Neural-network predictions

Q: What does ML-r2SCAN give for a (001) slab of Ti₆Te₄C₃S₂ in I4/mmm?
A: The vacuum work function is 5.04 eV.